Estimates for ideal, clean interfaces

formula  functional  remark  work of separation [J/m²]
Fm-3m Ir(100) on P-3m1 Sm2O2S(01-11)  estimated r²SCAN+rVV10  this method failed a lab check: work of separation  1.91
cubic strontium oxide (100) on tetragonal HgCdTe$_{2}$(112) [zincblende (110)]  estimated r²SCAN+rVV10  -  0.38
cubic iron(110) on orthorhombic SrCaGe(100)  estimated r²SCAN+rVV10  this method failed a lab check: work of separation  1.18
cubic copper disulfide (110) on orthorhombic Sr$_{3}$SiO(001)  estimated r²SCAN+rVV10  this method failed a lab check: work of separation  2.18
Fm-3m LaMg3(100) on Pm-3n Mo3Si(100)  estimated r²SCAN+rVV10  -  2.76
cubic platinum(111) on cubic V$_{3}$Sb(100)  estimated r²SCAN+rVV10  -  4.79
orthorhombic strontium indate (001) on orthorhombic AlGaN$_{2}$(010) [wurtzite (10-10)]  estimated r²SCAN+rVV10  -  2.04
trigonal titanium ditelluride (0001) on hexagonal magnesium(10$\bar{1}$0)  estimated r²SCAN+rVV10  -  0.83
cubic TbMg(110) on hexagonal hafnium(10$\bar{1}$0)  estimated r²SCAN+rVV10  -  2.42
Pm-3m MgAg(111) on P63mc CdS(10-10)  estimated r²SCAN+rVV10  this method failed a lab check: work of separation  1.22
trigonal tantalum hemicarbide (0001) on hexagonal titanium diboride (10$\bar{1}$1)  estimated r²SCAN+rVV10  -  5.01
orthorhombic hafnium digermanide (010) on orthorhombic Cu$_{2}$SnTe$_{3}$(101)  estimated r²SCAN+rVV10  -  1.4
P63/mmc NiSb(0001) on Im-3m Na(111)  estimated r²SCAN+rVV10  -  1.48
Pm-3m MgAg(110) on Pm-3m HoHg(110)  estimated r²SCAN+rVV10  -  1.84
rhombohedral Ca$_{2}$PI(10$\bar{1}$4) on cubic SnF$_{3}$(100)  estimated r²SCAN+rVV10  -  0.65
Fd-3m ZrMo2(111) on P-3m1 CaMg2Sb2(0001)  estimated r²SCAN+rVV10  this method failed a lab check: work of separation  2.38